Predictions of a model fitted to DFT:

* film of Y2Au on ZnTe(001): ML-r2SCAN with HSE06 band edges (remark: this method failed a lab check) electron barrier 0.68 eV
* Ca3B2O6(001) slab (I4/mmm), from the bulk band edges: ML-r2SCAN ionization energy 4.94 eV
* Cd solute in hcp Co at 600 K: ML-r2SCAN free energy of segregation to grain boundaries -0.59 eV
* a-Se96Al4: ML-r2SCAN+rVV10 (remark: a learned potential made the glass) formation energy 0.02 eV/atom
* HfZrPb4F16 (Cmm2): ML-r2SCAN (remark: without LO-TO splitting) highest zone-center phonon frequency 585 cm-1
* LaPO4 (lanthanum(III) phosphate) (R-3m): ML-r2SCAN, quasi-harmonic to first order mean linear thermal expansion at 300 K by r2SCAN 6.3 10⁻⁶/K
* a-S41Te40Sb19: ML-r2SCAN (remark: a learned potential made the glass) static dielectric constant 27.4
* film of CuGa2 on 3C-SiC(001): ML-r2SCAN interface energy 1.57 J/m²
* TiO2 (titanium(IV) oxide) (Pbcn), Al_Ti defect, in the growth that favours it most: ML-r2SCAN with HSE06 band edges (remark: further charges may be stable) formation energy with Fermi level in mid gap 0.42 eV
* β-Al0.75Ga1.25O3/β-Al1.5Ga0.5O3 on β-Ga2O3(010): an ML model of a dielectric-dependent hybrid with spin–orbit coupling (remark: this method failed a lab check) electron barrier from the first layer into the second 0.69 eV
* a-H39Ta31Y19N11 (ρ = 1.978 g/cm³): ML-r2SCAN (remark: a learned potential made the glass) static dielectric constant 15.6
* amorphous La43Mg42Fe10Si5 oxide: ML-HSE06 (remark: a learned potential made the glass) predicted gap with tail states 4.65 eV
* amorphous AlScO3 on SiGe: ML-r2SCAN with hybrid band edges (remark: a learned potential made the glass; this method failed a lab check) electron barrier 2.22 eV
* BaZn2ReN4 (P-1): ML-HSE06 predicted band gap 0.94 eV
* Li2Nb4O11 (C2/m): ML-HSE06 static dielectric constant 28.1
* Sc5Mn6Co2PPt (I4/mmm): ML-r2SCAN plasma frequency 1.90 eV